crystal & symmetry & theory & remark & result \\
\hline
Sn₃In & P2₁/m, No. 11 & ML-r2SCAN & without LO-TO splitting & highest Γ-point phonon frequency 146 cm^-1 \\
amorphous In₀.₁₉Ge₀.₂₁As₀.₀₄Te₀.₅₆ & - & an ML model of a learned potential & - & ρ_mass 5.4 g/cm³ \\
trigonal MgBr₂(0001) on tetragonal Sr₄P₂O(101) & - & ML-r²SCAN+rVV10 & this method failed a lab check & work of separation 0.2 J m⁻² \\
amorphous Si₀.₀₆As₀.₀₆Sb₀.₀₈Se₀.₁₂S₀.₆₈ & - & ML-HSE06 & a learned potential made the glass & predicted energy gap excluding band tails 2.5 eV \\